Approximate values from a learned model for real and hypothetical materials

1. aluminum silicon zinc oxynitride glass (Al₀.₄₃Si₀.₄Zn₀.₁₇O₀.₈₀₇N₀.₅₃₈): ML-r2SCAN (remark: a learned potential made the glass) dielectric constant κ (static) 8.8